Values estimated by a neural network for known or invented materials (not first-principles results):

Q: What does ML-DFT (r2SCAN) give for monoclinic PdInSn₂ (P2₁/m)?
A: The interband imaginary permittivity ε″ at 1.25 eV is 48.9.